{"compound": "C14H12CrN2O6", "space_group": "P21/c, monoclinic", "method": "ML-HSE06 hybrid DFT", "estimated band gap [eV]": 3.28}
{"compound": "platinum tribromide", "space_group": "R-3, rhombohedral", "method": "ML-HSE06 hybrid DFT", "estimated band gap [eV]": 1.77}
{"compound": "Al9Sb8P", "space_group": "P1", "method": "ML-HSE06 hybrid DFT", "estimated band gap [eV]": 1.67}
{"compound": "PTO", "space_group": "R3m, rhombohedral", "method": "ML-HSE06 hybrid DFT", "estimated band gap [eV]": 3.43}
{"compound": "cesium nickel bromide Cs2Ni3Br8", "space_group": "C2/m, monoclinic", "method": "ML-HSE06 hybrid DFT", "estimated band gap [eV]": 3.53}
{"compound": "Ca-Ir-Ga-Al compound CaIr3GaAl2", "space_group": "P4/nmm, tetragonal", "method": "ML-HSE06 hybrid DFT", "estimated band gap [eV]": 0.00}
{"compound": "SrLaTa2O3N3", "space_group": "P1, triclinic", "method": "ML-HSE06 hybrid DFT", "estimated band gap [eV]": 2.21}
{"compound": "niobium copper boride Nb5CuB2", "space_group": "I4/mcm, tetragonal", "method": "ML-HSE06 hybrid DFT", "estimated band gap [eV]": 0.00}
{"compound": "La5Sn4Sb3Pt5", "space_group": "R3", "method": "ML-HSE06 hybrid DFT", "estimated band gap [eV]": 0.20}
{"compound": "In2CrZr2S6", "space_group": "C2/m", "method": "ML-HSE06+D3", "estimated band gap [eV]": 0.26}
{"compound": "silver lithium bromide AgLiBr2", "space_group": "P4/nmm, tetragonal", "method": "ML-HSE06 hybrid DFT", "estimated band gap [eV]": 3.29}
{"compound": "Mg3Al5SiAg3S10", "space_group": "P-1, triclinic", "method": "ML-HSEsol", "estimated band gap [eV]": 2.32}